Estimated by a model fitted to DFT

ZrO2 in P21/c, B migration by the interstitial mechanism, monoclinic, charge -1 / surrogate r²SCAN / migration barrier 1.68 eV
BeO in P6$_{3}$mc, #186, v$_{\mathrm{O}}$-mediated Te$_{\mathrm{O}}$ diffusion, wurtzite, q = +2 / surrogate HSE / migration barrier 4.14 eV
SiC in F$\bar{4}$3m, #216, v$_{\mathrm{Si}}$-mediated Ti$_{\mathrm{Si}}$ diffusion, 3C, q = +1 / ML-predicted r²SCAN / migration barrier 5.88 eV
Al$_{2}$O$_{3}$ in C2/m, #12, diffusion of interstitial scandium, θ-phase, q = +3 / estimated r²SCAN / migration barrier 1.16 eV
MgO, diffusion of interstitial antimony, q = +3 / ML-estimated r²SCAN / migration barrier 2.17 eV
C in Fd$\bar{3}$m, #227, diffusion of interstitial oxygen, diamond-cubic, q = -2 / estimated r²SCAN / migration barrier 2.37 eV
GeO2 in P42/mnm, Ga migration by the interstitial mechanism, rutile, charge +3 / ML-r²SCAN / migration barrier 0.27 eV
ZnO, v$_{\mathrm{Zn}}$-mediated Fe$_{\mathrm{Zn}}$ diffusion, q = -3 / surrogate r²SCAN / migration barrier 0.98 eV
HfO$_{2}$ in Pca2$_{1}$, #29, diffusion of interstitial nitrogen, polar orthorhombic, q = -3 / ML-estimated HSE / migration barrier 1.29 eV
TiO$_{2}$ in I4$_{1}$/amd, #141, v$_{\mathrm{O}}$-mediated Cl$_{\mathrm{O}}$ diffusion, anatase, q = +1 / ML-r²SCAN / migration barrier 2.67 eV
InP, diffusion of interstitial germanium, q = -2 / ML-predicted r²SCAN / migration barrier 1.04 eV
Sc$_{2}$O$_{3}$ in Ia$\bar{3}$, #206, diffusion of interstitial tellurium, bixbyite, q = +6 / ML-r²SCAN / migration barrier 2.9 eV
SnO$_{2}$ in P4$_{2}$/mnm, #136, diffusion of interstitial carbon, rutile, q = 0 / ML-estimated r²SCAN / migration barrier 1.68 eV
Y$_{3}$Al$_{5}$O$_{12}$ in Ia$\bar{3}$d, #230, v$_{\mathrm{O}}$-mediated S$_{\mathrm{O}}$ diffusion, garnet, q = 0 / surrogate r²SCAN / migration barrier 3.71 eV